Approximate values: calculated results with some random noise added.

Modelling P migration by the interstitial mechanism in BN (F-43m, zinc-blende, charge +1) (remark: At the highest saddle the closed shell isn't the lowest electronic state) with approximate r2SCAN, one finds that the E_m (3D) is 3.9 eV.
For interstitial calcium (Ca_i) diffusion in wurtzite gallium mononitride (2+ charge state), approximate HSE06 gives the ΔE_m for migration in the (0 0 1) plane as 1.2 eV.
For a system consisting of V_C-mediated B_C diffusion in 4H-carborundum (1- charge state), the approximate r2SCAN ΔE_m for migration in the (0 0 1) plane is about 4.69 eV.
This section concerns interstitial bromine (Br_i) diffusion in α-quartz germanium(IV) oxide (1+ charge state), whose energy barrier for migration along [0 0 1] in approximate HSE06 is about 1.19 eV.
Turning to V_O-mediated N_O diffusion in θ-aluminum(III) oxide (1+ charge state), the approximate HSE06 energy barrier for migration along [0 1 0] amounts to 3.45 eV.
The approximate HSE06 functional places the E_m (3D) for interstitial nickel (Ni_i) diffusion in tetragonal strontium titanium trioxide (2+ charge state) (remark: At the highest saddle the closed shell isn't the lowest electronic state; If the spin changes on the way, to 2 unpaired electrons, the barrier in r2SCAN could be as low as 1.77 eV; If the spin changes on the way, to 2 unpaired electrons, the barrier in HSE06 could be as low as 1.78 eV) at 2.98 eV.
Approximate r2SCAN predicts the energy barrier for migration along [0 0 1] for interstitial tungsten (W_i) diffusion in polar orthorhombic hafnium(IV) oxide (6+ charge state) to be 3.16 eV.
For a system consisting of Zn migration by the interstitial mechanism in YOF (R-3m, rhombohedral, charge +2), the approximate HSE06 ΔE_m for migration in the (0 0 1) plane is 2.85 eV.
Property: E_m (3D); system: Be migration by the interstitial mechanism in In2O3 (Ia-3, bixbyite, charge +2); approximate HSE06 value: 1.5 eV.
The approximate HSE06 E_m (3D) for Fe migration by the interstitial mechanism in Si (Fd-3m, diamond-cubic, charge +1, unpaired electrons: 3) (remark: The lowest form's or the saddle's largest moves, in the smaller cell and then in HSE06, add up to over 0.8 Å, so HSE06's value is less sure) is 0.07 eV.
Approximate HSE06 puts the barrier to migration along, but not necessarily only along, [1 1 1] for V_O-mediated C_O diffusion in bixbyite diindium trioxide (neutral charge state) (remark: r2SCAN's barrier changed by -0.36 eV from the smaller supercell to the larger, so it may not be converged in the cell's size) at about 2.12 eV.
Note on N migration by the interstitial mechanism in HfO2 (P21/c, monoclinic, charge -3) (remark: The r2SCAN search in 96 sites also met a path whose top is at only about 1.3 eV): ΔE_m for migration in the (1 0 0) plane with approximate r2SCAN is about 2.99 eV.
With approximate HSE06, the ΔE_m for migration in the (0 0 1) plane for Ar migration by the interstitial mechanism in InGaAs2 (P-4m2, ordered zinc-blende, charge 0) (remark: In r2SCAN, at the highest saddle, a mostly filled level lies 0.19 eV above the host's conduction edge, so with that method's gap the defect may not hold this charge there) is 0.81 eV.
Here the energy barrier for migration along [0 0 1] for interstitial argon (Ar_i) diffusion in β-trisilicon tetranitride (neutral charge state) is given by approximate r2SCAN as 0.06 eV.
When B migration by the interstitial mechanism in MoS2 (P63/mmc, bulk 2H, charge -1) is treated with approximate r2SCAN, the ΔE_m for migration in the (0 0 1) plane is 0.9 eV.
For the ΔE_m for migration in the (0 0 1) plane of As migration by the interstitial mechanism in WS2 (P63/mmc, bulk 2H, charge +1, unpaired electrons: 2) (remark: r2SCAN's barrier changed by -0.22 eV from the smaller supercell to the larger, so it may not be converged in the cell's size), approximate HSE06 yields about 0.10 eV.
The entry for V_Zr-mediated Nb_Zr diffusion in monoclinic zirconium(IV) oxide (3- charge state) records the approximate r2SCAN energy barrier for migration along [0 0 1] as 3.36 eV.
